Throughout this document, values are a machine-learned model's estimates of what the named functional would produce, not calculations or measurements. Some random noise has been added.

For the Be_Mo substitutional defect paired with an added Hf atom on top of the layer at nearest-neighbour distance in monolayer MoSe2 (remark: all defects neutral), the defect-defect binding energy at the ML-predicted HSE06 level of theory is 4.37 eV.
Method: ML-predicted HSE06; property: binding energy for neutral defects (positive means attraction); structure: Cu on Ge's site next to interstitial Hf in zinc-blende SiGe (F-43m, an ordered alloy); value: 2.4 eV.
The interfacial segregation energy (energy at the preferred interface site, taking the semiconductor interior as zero) for the YZn3 (relaxed from COD 2106397)/Si(110) heterointerface hosting the Cu_i defect (remark: an idealized interface), according to ML-predicted r2SCAN, is about -1.28 eV.
For the Sb-N pair (SbSi–NGe) in zincblende SiGe (an ordered alloy), ML-predicted HSE06 gives the binding energy of the complex (positive = bound) for neutral defects as 1.8 eV.
Checked the ML-predicted HSE06 binding energy (positive if they attract) (between neutral defects) for a complex of nickel incorporated on the titanium sublattice and a titanium vacancy in rutile (titanium(IV) oxide) and got 0.42 eV.
In the ML-predicted r2SCAN+rVV10 description of the RuAl(110)/SrHfO3(001) interface with Al at 3/4 monolayer coverage (remark: this method failed a lab check: a work of adhesion's change between two substrates), the relaxed work of separation (cost per unit area of detaching the film, with the impurity on the more favourable face) is 1.8 J m-2.
In the ML-predicted r2SCAN description of a single W interstitial located at the Si(111)/PtGe (MnP type) boundary (remark: an idealized interface), the dopant segregation energy (positive if the dopant prefers the semiconductor interior to every interface site) is -2.2 eV.
The predicted pairing energy for neutral defects (isolated defects minus complex) for the complex formed by a Cr substitutional on Si and W at an interstitial site in zinc blende Si₀.₅Ge₀.₅ (ordered alloy), using ML-predicted HSE06, is 2.4 eV.
Checked the ML-predicted r2SCAN segregation energy (energy change on moving the dopant from inside the semiconductor to its most stable interface site) for interstitial Co at the plane of contact between ScSi and Ge(001) (remark: an idealized interface) and got -2.5 eV.
At the ML-predicted r2SCAN+rVV10 level, the separation energy per unit area (after relaxation, impurity kept on the side that minimizes the energy) for an interface holding O at 12.5 atoms per nm² between Os(0001) and C-terminated WC(0001) (remark: this method has passed no lab check, and failed one on pairs that react) is about 0.9 J m-2.
The ML-predicted HSE06 data give the E$_{bind}$ (> 0 is attractive) for neutral pair from neutral constituents for a W substitutional on Hf paired with a missing Si atom in hafnon (HfSiO$_{4}$) as about 3.7 eV.
If you need the work of separation (relaxed, with the impurity staying on whichever surface gives the lower energy) for Os(0001) in contact with RuSi(110) across an interface containing S at 4.8 atoms per nm² (remark: not checked against measurements), ML-predicted r2SCAN gives 0.8 J m-2.
Using ML-predicted HSE06, we find that the pair dissociation energy (energy needed to split the neutral pair into isolated neutral defects) for La on the Mo sublattice and the F_S substitutional defect side by side in monolayer MoS2 is 2.4 eV.
For a system consisting of the calcium–sodium complex (Ca_Si–Na_i) in sinoite (Si2N2O), the ML-predicted HSE06 complex binding energy (> 0 is attractive) for neutral pair from neutral constituents is about 5.8 eV.
What does ML-predicted HSE06 give for the defect-pair binding energy (all species neutral, positive for attraction) of the nearest-neighbour pair of an empty Mo lattice site and the N_Se substitutional defect in monolayer MoSe2? 0.8 eV.
In ML-predicted HSE06, the E_bind (neutral pair from neutral constituents, > 0 is attractive) associated with the nitrogen-indium pair (NSi–InSi) in diamond cubic silicon is about 2.24 eV.
Within the ML-predicted HSE06 approximation, the association energy (neutral defects, positive means attraction) for the Zr_Ti–Si_O pair in anatase TiO2 takes the value -1.17 eV.
For a system consisting of one C atom in place of a host Si atom at the plane of contact between Lu and Si(111) (remark: an idealized interface), the ML-predicted r2SCAN segregation energy (best interface site versus semiconductor bulk, negative values favour pile-up) is about -0.01 eV.
